formula, symmetry, theory, E_f [eV atom⁻¹]
Rb2Na2P13H5, Fmm2, ML-r²SCAN+rVV10, -0.28